Task: estimate the ML-r2SCAN+rVV10 with HSE06 band edges result for Ag (111) in contact with rock salt-type KBr (001).
Answer: n-type Schottky barrier height 2.42 eV

Q: What does ML-DFT-r2SCAN give for tetragonal Pt2 Rh5 W1 [I4/mmm, #139]?
A: The shear modulus is 146 GPa.

Task: estimate the ML-DFT-r2SCAN result for monoclinic O3 Sr1 Ti1 [P2/c, #13] (remark: without LO-TO splitting).
Answer: ω$_{max}$(Γ) 865 cm-1

Q: What does ML-DFT-HSE06 give for the (-111) surface of Rb3Lu3Zn2F16 [P1] (from the bulk band edges)?
A: The valence band maximum below the vacuum level is 9.09 eV.

Task: estimate the ML-DFT-r2SCAN result for K on a SiGe (110) substrate.
Answer: interface energy E$_{int}$ 0.41 J/m²

Task: estimate the ML-DFT-r2SCAN result for Be and Tb on each other's sites in hexagonal Be2 Pt2 Re12 Si21 Tb1 [P-62m, #189] (charge: 0).
Answer: antisite pair formation energy (nearby sites) 3.12 eV

Q: What does ML-r2SCAN+rVV10 give for the 1L-WS$_{2}$/RhTe$_{2}$ interface?
A: The unrelaxed work of adhesion is 0.30 J/m².

Q: What does ML-r2SCAN with HSE06 band edges give for TiSb2 on N-terminated diamond(001) (remark: this method failed a lab check)?
A: The n-type Schottky barrier height is 3.26 eV.

Q: What does ML-r2SCAN+U give for cubic Ag3 Cd1 O5 Si1 [P-43n, #218]?
A: The estimated band gap E$_{g}$ is 0.00 eV.

Task: estimate the ML-DFT-r2SCAN result for glassy B–Ti–Nb–La–O (10.5 at.% B, 10.2 at.% Ti, 9.9 at.% Nb, 3.4 at.% La and 66 at.% O) (remark: a learned potential made the glass).
Answer: dielectric constant κ (static) 18.2

Q: What does ML-DD-RSH-CAM give for a sulfur vacancy (VS) in tetragonal Ca1 F1 Rb1 S1 [P4/nmm, #129] (remark: further charges may be stable)?
A: The (+/0) level relative to the valence band maximum is 3.89 eV.

Task: estimate the ML-r2SCAN+U result for monoclinic F5 O3 Ru1 Si1 Sr2 [P2$_{1}$/c, #14].
Answer: valence-band hole effective mass 16.0 m₀

Q: What does ML-r2SCAN+D4 give for the (010) surface plane of orthorhombic Al6 Hf2 S2 Se13 [Fddd, #70]?
A: The surface energy is 0.32 J/m².

Task: estimate the ML-DFT-r2SCAN result for glassy In–Hf–O (24.7 at.% In, 12.7 at.% Hf and 62.5 at.% O) (remark: a learned potential made the glass).
Answer: dielectric constant κ (static) 17.5

Q: What does ML-r2SCAN with HSE06's shift give for amorphous Sb28S72 (remark: a learned potential made the glass; this method failed a lab check)?
A: The estimated Tauc band gap is 1.76 eV.

Q: What does ML-r2SCAN+rVV10 give for rhombohedral In1 Pr1 Te2 [R-3m, #166] (remark: 4f levels left out)?
A: The estimated band gap E$_{g}$ is 0.13 eV.

Task: estimate the ML-r2SCAN+rVV10 result for tetragonal O6 Pd1 Sc2 Si1 [I-42d, #122].
Answer: heat of formation -2.93 eV per atom

Task: estimate the ML-DFT-r2SCAN result for orthorhombic Al1 Lu1 Mg1 S4 [Imma, #74] (300 K).
Answer: monoisotopic lattice thermal conductivity 8.8 W/m-K

Q: What does ML-r2SCAN with HSE06's shift give for glassy GeAsTeS (atomic ratio Ge:As:Te:S = 40:32:19:9) (remark: a learned potential made the glass; this method failed a lab check)?
A: The estimated Tauc band gap is 0.47 eV.

Q: What does ML-DFT-HSE06 give for orthorhombic Fe1 O6 Sb1 V1 [Pbcn, #60]?
A: The estimated band gap E$_{g}$ is 2.24 eV.

Q: What does ML-r2SCAN+rVV10 give for P63/mmc GaS(0001) on P4/mbm KAlF4(001) (remark: this method failed a lab check)?
A: The ideal work of separation is 0.16 J/m².

Task: estimate the ML-DFT-r2SCAN result for glassy Al–Sr–Si–O (19.4 at.% Al, 11.3 at.% Sr, 9.7 at.% Si and 59.7 at.% O) (remark: a learned potential made the glass).
Answer: estimated electronic band gap taking tail states into account 4.16 eV

Task: estimate the ML-HSE06 with spin-orbit coupling result for tetragonal Ca1 Hg12 Te15 Zn2 [I-4m2, #119].
Answer: estimated band gap E$_{g}$ 0.17 eV

Q: What does ML-DFT-r2SCAN give for cubic Cr6 Cu1 Ge1 [Pm-3, #200]?
A: The Drude plasma energy ħΩ_p is 2.11 eV.

Task: estimate the ML-DFT-HSE06 result for monoclinic F38 Mn1 Rb7 Sc7 Sr4 [C2, #5].
Answer: ε$_{inf}$ 2.09

Task: estimate the ML-r2SCAN+rVV10 result for a Ba$_{2}$HfS$_{4}$ (001)/RuP$_{2}$ (010) stack, fit 2 (remark: this method failed a lab check).
Answer: ideal work of separation 0.60 J/m²

Q: What does ML-HSEsol give for monoclinic Hg4 S4 Si1 [Cc, #9] (remark: without LO-TO splitting)?
A: The ω$_{max}$(Γ) is 562 cm-1.

Q: What does ML-DFT-r2SCAN give for Ti12Ir3As [P2/c]?
A: The estimated band gap E$_{g}$ is 0.00 eV.

Task: estimate the ML-DFT-r2SCAN result for tetragonal C1 Ge1 Y2 Zr1 [P4/mmm, #123].
Answer: heat of formation -0.66 eV per atom

Q: What does ML-DFT-r2SCAN give for the (001) surface plane of orthorhombic Ba1 O4 Y2 [Pnma, #62]?
A: The valence band maximum below the vacuum level is 4.88 eV.

Q: What does an ML model of a dielectric-dependent hybrid+SOC give for the β-Ga$_{2}$O$_{3}$/β-Al$_{0.75}$In$_{0.5}$Ga$_{0.75}$O$_{3}$ heterojunction, coherently strained to (−201)-oriented β-Al$_{0.25}$Ga$_{1.75}$O$_{3}$ (remark: this method failed a lab check)?
A: The conduction band offset ΔE$_{c}$ (positive if lower in β-Ga$_{2}$O$_{3}$) is 0.18 eV.

Q: What does ML-DFT-r2SCAN give for tetragonal Cu1 Ge3 La1 [I4mm, #107]?
A: The shear modulus is 31.3 GPa.